A fitted model's guesses for real and hypothetical materials (not simulated directly)

compound; space group; case; theory; remark; result
LaGdCr2O8; No. 8; -; ML-hybrid DFT (HSE06); -; clamped-ion dielectric permittivity ε(∞) 4.10
MnSb2Se4; No. 2; calculated at 300 K; ML-r²SCAN+rVV10; -; κL (isotopically pure) 1.15 W/(m K)
Im-3 IrP3 (100) with a Pm-3m NiAl (110) overlayer; -; -; ML-r²SCAN+rVV10 with HSE06 band edges; this method failed a lab check; electron Schottky barrier 1.08 eV
C2/m TaAs2 (20-1)/F-43m SiGe (110); -; -; ML-r²SCAN+rVV10; this method failed a lab check; W_sep 1.81 J m-2
Al3Ni6Ge2Te2S2; No. 166; (10-17)-oriented surface; ML-RPBE; -; ΔE_S (RPBE) -0.54 eV
Ag2W2O7; No. 2; Ag interstitial; ML-r²SCAN with HSE06 band edges; further charges may be stable; charge-state transition level (+/0) referenced to the VBM 2.63 eV
BaCu2O; No. 129; (110)-oriented surface; ML-DFT-PBEsol; -; specific surface energy 0.56 J m-2
amorphous B–Ga–Si–Nb–O–N (22.6 at.% B, 10.9 at.% Ga, 5.4 at.% Si, 2.9 at.% Nb, 37.2 at.% O and 20.9 at.% N); -; -; ML-r²SCAN with HSE06's shift; "a learned potential made the glass; this method failed a lab check"; estimated Tauc bandgap Eg 3.88 eV